Machine-learning estimates, not calculations

Task: estimate the surrogate HSE06 result for substitutional Re on the In site and Te occupying one P site on neighbouring sites in zinc-blende InP (remark: shallow levels aren't counted).
Answer: +2/+1 charge-state transition energy above the VBM 0.55 eV

Task: estimate the estimated HSE06 result for the nearest-neighbour pair of a single Zn atom replacing La and Hf on the La sublattice in hexagonal La2O3 (remark: shallow levels aren't counted).
Answer: ε(0/-2) referenced to the valence band edge 4.73 eV

Task: estimate the surrogate HSE06 result for the 1NN complex of the Ga-on-N substitution with Al at a site normally held by Ga in wurtzite GaN [P63mc] (remark: shallow levels aren't counted).
Answer: energy of the 0/-1 transition above the valence band top 2.45 eV

Q: What does surrogate HSE06 give for Hf on Al's site next to interstitial Mn in α-Al2O3 (remark: shallow levels aren't counted)?
A: The ε(+2/+1) above the valence band maximum is 4.64 eV.

Q: What does ML-HSE06 hybrid DFT give for a pair made of C at an interstitial site and substitutional vanadium in diamond-cubic Ge [Fd3̄m] (remark: shallow levels aren't counted)?
A: The (1+/0) defect level above the top of the valence band is 0.18 eV.

Task: estimate the ML-estimated HSE06 result for Lu substituting for Al paired with the N vacancy in wurtzite AlN (remark: shallow levels aren't counted).
Answer: 0/-1 thermodynamic level (from VBM) 4.34 eV

Q: What does surrogate HSE06 give for the N-on-C substitution in the first coordination shell of Ni at an interstitial site in C [Fd-3m] (remark: shallow levels aren't counted)?
A: The +2/+1 ionization level above the VBM is 0.36 eV.

Task: estimate the estimated HSE06 result for the Sb-on-Ga substitution directly beside the Hf-on-Ga substitution in monoclinic Ga2O3 (remark: shallow levels aren't counted).
Answer: position of the +3/+1 level above the VBM 2.97 eV

Q: What does surrogate HSE06 give for the nearest-neighbour pair of an extra N atom between lattice sites and the V_Si defect in α-quartz SiO2 [P3221] (remark: shallow levels aren't counted)?
A: The energy of the 0/-1 transition above the valence band top is 3.15 eV.

Q: What does ML-predicted HSE06 give for a single H interstitial as a nearest neighbour of the N_i defect in zinc-blende AlAs [F-43m] (remark: shallow levels aren't counted)?
A: The 0/-2 ionization level above the VBM is 1.95 eV.

Q: What does ML-estimated HSE06 give for strontium on the boron site next to interstitial lithium in h-BN [P63/mmc] (remark: shallow levels aren't counted)?
A: The energy of the +2/+1 transition above the valence band top is 0.23 eV.

Q: What does estimated HSE06 give for P on O's site next to Ti on Zr's site in monoclinic ZrO2 (remark: shallow levels aren't counted)?
A: The energy of the +5/+3 transition above the valence band top is 2.11 eV.

Q: What does estimated HSE06 give for Al at a site normally held by Hf next to As at a site normally held by O in monoclinic HfO2 (remark: shallow levels aren't counted)?
A: The location of ε(+2/0) above the valence band edge is 2.77 eV.

Task: estimate the ML-HSE06 result for the Be_i defect with an interstitial Ni atom as its nearest neighbour in anatase (TiO2) (remark: shallow levels aren't counted).
Answer: (+4/+3) level measured from the valence band maximum 2.28 eV

Q: What does ML-HSE06 give for O occupying one Si site immediately neighbouring the Ge-on-Si substitution in Si-I (remark: shallow levels aren't counted)?
A: The ε(+1/0) − E_V is 0.49 eV.

Task: estimate the ML-estimated HSE06 result for substitutional P on the O site paired with a single As atom replacing Cu at nearest-neighbour distance in cuprite Cu2O (remark: shallow levels aren't counted).
Answer: +1/0 charge-state transition energy above the VBM 1.26 eV